Approximate values from a learned model (not simulated directly):

| compound | symmetry | case | functional | remark | transition level above valence band (+1/0) [eV] |
|---|---|---|---|---|---|
| CuCdGaS3 | Cm | substitutional indium on the cadmium site (InCd) | ML-HSE06 hybrid DFT | further charges may be stable | 1.38 |
| Ca2AgBiS4 | Fmm2 | substitutional barium on the silver site (BaAg) | ML-r²SCAN with HSE06 band edges | further charges may be stable | 1.28 |
| SrLaMgTaO6 | Pc | Zr on Sr's site | ML-r²SCAN with HSE06 band edges | further charges may be stable | 4.98 |
| MgGeO3 | Cmcm | substitutional aluminum on the magnesium site (AlMg) | ML-r²SCAN with HSE06 band edges | further charges may be stable | 4.74 |
| AcLiZnSnSe4 | I-4 | antisite zinc on the lithium sublattice (ZnLi) | ML-r²SCAN+rVV10 with HSE06 band edges | further charges may be stable | 1.48 |
| C12H12N2O4 | P-1 | oxygen self-interstitial (O(i)) | ML-r²SCAN with HSE06 band edges | further charges may be stable | 0.59 |
| CdIn4As4S | R3m | substitutional tin on the indium site (SnIn) | ML-DD-RSH-CAM | further charges may be stable | 0.54 |
| Ca2GeO4 | Pnma | Bi on Ge's site | ML-DD-RSH-CAM | further charges may be stable | 4.82 |